Surrogate-model predictions

| formula | system | method | remark | result |
|---|---|---|---|---|
| diamond cubic Si | Ag_Si-C_Si pair | ML-estimated HSE06 | shallow levels aren't counted | transition level above valence band (0/-1) 0.65 eV |
| wurtzite ZnO | nearest-neighbor pair of lanthanum substituting for zinc and substitutional copper on the zinc sublattice | ML-predicted HSE06 | - | energy lowering upon pairing, Cu_Zn(0) + La_Zn(+1) + e⁻ → Cu_Zn–La_Zn(0) 0.46 eV |
| 4H-SiC | nearest-neighbour configuration of Mg substituting for Si and B at a site normally held by Si | ML-estimated HSE06 | - | energy lowering upon pairing, B_Si(-1) + Mg_Si(+1) → B_Si–Mg_Si(0) 0.87 eV |
| 2H-WS2 | Ga_W-Fe_i complex | ML-HSE06 | shallow levels aren't counted | +1/0 level relative to the VBM 0.04 eV |